Output of a DFT surrogate

Sc5Te12V (No. 164)
functional: ML-r²SCAN+rVV10
formation energy: -1.03 eV atom⁻¹

Zr4NbRu5 (P4/mmm), (110) surface
functional: ML-DFT (r2SCAN)
surface energy per unit area: 2.15 J/m2

Ti2AlC (0001) (P63/mmc)/ZnSnAs2 (110) (I-42d) Schottky contact
functional: ML-r²SCAN+rVV10 with HSE06 band edges
remark: this method failed a lab check
barrier height ΦBn: 0.03 eV

amorphous Zr0.9Mg0.1O1.9 on GaSb
functional: ML-r²SCAN with hybrid band edges
remark: a learned potential made the glass; this method failed a lab check
band offset CBM(Zr0.9Mg0.1O1.9) − CBM(GaSb): 1.82 eV

Li3TaCo20B6C (Cmcm)
functional: ML-r²SCAN, quasi-harmonic to first order
r2SCAN-calculated average linear thermal expansivity at T = 300 K: 11.2 ppm/°C

NiAl(110) on SnO2(110) (rutile structure)
functional: ML-r²SCAN+rVV10 with HSE06 band edges
barrier height ΦBn: -0.32 eV

film of Nb3In on O-terminated diamond (111)
functional: ML-r²SCAN with HSE06 band edges
remark: this method failed a lab check
barrier height ΦBn: 3.84 eV

Ir5RhY6 (No. 65)
functional: ML-DFT (r2SCAN)
ωp: 3.92 eV

Ba2Cl6Mg (No. 14)
functional: ML-hybrid DFT (HSE06)
predicted bandgap: 6.76 eV

interface of Ge0.40625Si0.59375 with Hg0.25Zn0.5Cd0.25S on Si0.75Ge0.25(001)
functional: ML-HSE06 + spin-orbit coupling
remark: this method failed a lab check
band offset VBM(Si0.59375Ge0.40625) − VBM(Hg0.25Zn0.5Cd0.25S): 1.17 eV

AuY2Zn3 (P4/mmm)
functional: ML-DFT (r2SCAN)
G: 34.1 GPa

NdSe (100) (Fm-3m)/Sr4P2O (001) (I4/mmm) junction
functional: ML-r²SCAN+rVV10
remark: this method failed a lab check
ideal work of separation: 0.70 J/m2